francium sodium sulfide Fr$_{3}$NaS$_{2}$ (space group No. 115) by ML-r2SCAN + SOC => magnitude of the conduction-band spin splitting 0.0 meV
K2TiBi2S6 (space group C2/m) by ML-r2SCAN + SOC => magnitude of the conduction-band spin splitting 0.0 meV
barium cadmium selenide Ba$_{2}$CdSe$_{3}$ (space group No. 70) by ML-r2SCAN + SOC => magnitude of the conduction-band spin splitting 0.0 meV
Sn$_{2}$(PO$_{4}$)$_{2}$(SeO$_{4}$) (space group No. 9) by ML-r2SCAN + SOC => magnitude of the conduction-band spin splitting 0.0 meV
Sr$_{6}$N$_{3}$ClF$_{2}$ (space group No. 164) by ML-r2SCAN + SOC => magnitude of the conduction-band spin splitting 0.0 meV
Tl2CuF8 (space group C2/m) by ML-r2SCAN + SOC => magnitude of the conduction-band spin splitting 0.0 meV
Ac$_{2}$NSF (space group No. 12) by ML-r2SCAN + SOC => magnitude of the conduction-band spin splitting 0.0 meV
CaRh$_{2}$O$_{2}$F$_{4}$ (space group No. 139) by ML-r2SCAN + SOC => magnitude of the conduction-band spin splitting 0.0 meV
LuMoO$_{4}$Cl (space group No. 2) by ML-r2SCAN + SOC => magnitude of the conduction-band spin splitting 0.0 meV
lithium scandium molybdenum selenide LiScMo$_{2}$Se$_{8}$ (space group No. 164) by ML-r2SCAN + SOC => magnitude of the conduction-band spin splitting 0.0 meV
Ni$_{2}$SiO$_{4}$ (space group No. 71) by ML-r2SCAN + SOC => magnitude of the conduction-band spin splitting 0.0 meV
francium phosphide FrP$_{5}$ (space group No. 26) by ML-r2SCAN + SOC => magnitude of the conduction-band spin splitting 0.3 meV
Ba2CaBeO4 (space group P21/c) by ML-r2SCAN + SOC => magnitude of the conduction-band spin splitting 0.0 meV
TiCdSeS2O12 (space group P1) by ML-r2SCAN + SOC => magnitude of the conduction-band spin splitting 0.2 meV
magnesium tantalum oxide Mg$_{3}$Ta$_{2}$O$_{8}$ (space group No. 64) by ML-r2SCAN + SOC => magnitude of the conduction-band spin splitting 0.0 meV
mercury zinc selenide HgZnSe$_{2}$ (space group No. 122) by ML-r2SCAN + SOC => magnitude of the conduction-band spin splitting 0.0 meV